Estimates, from a fitted model

compound | ML-estimated volume per atom V₀ [Å³]
CaBePO$_{4}$I: 15.5
SAs6Li30N6O24: 10.5
YAu$_{2}$: 20
Rb$_{3}$SnHF$_{8}$: 17.1
YV$_{2}$Pd$_{6}$: 15.5
Co2K2H2S2O11: 11.9
CeTeF: 23
ErMgTe2ClO6: 16.3
CaTlTe$_{2}$O$_{6}$F: 15.2
Er$_{2}$Pb$_{2}$O$_{7}$: 13.4
Li$_{2}$TiCl$_{6}$: 22
Lu$_{0.784}$Al$_{0.0059}$Sc$_{0.1901}$Bi$_{0.02}$VO$_{4}$: 12.8
H3NNaO3P: 10.2
BiCuB$_{3}$O$_{7}$: 10.6
Hf0.64Pt1.36O4: 11.2
Li$_{3}$LuV$_{2}$O$_{8}$: 11.9
Gd$_{3}$NbO$_{7}$: 13.6
Sc$_{2}$FeSi$_{2}$Rh$_{5}$: 14.4
In$_{4}$Cr$_{2}$Te$_{9}$: 31
BaLu$_{2}$ZnO$_{5}$: 13.5
RbZn$_{4}$N$_{3}$ (P4/mmm, No. 123): 14.6
CaKAsO$_{4}$: 15.1
HfGaAu: 18.0
AuSbH9C3Cl3: 14.2
Na$_{4}$Nb$_{11}$O$_{30}$: 11.3
Ca$_{3}$P$_{4}$H$_{20}$S$_{20}$N$_{2}$: 16.7
Ca$_{14}$CuSn$_{2}$Cl$_{25}$: 26
BaSr$_{2}$Mn$_{2}$Sn$_{4}$O$_{14}$: 12.9
O6PdSr4: 14.6
HgH$_{3}$C$_{4}$N$_{2}$Cl$_{2}$: 14.1
NaCa2H7Ru: 11.3
Al$_{2.7}$Dy$_{2}$Rh$_{0.3}$Si$_{2}$ (C2/m, No. 12): 18.9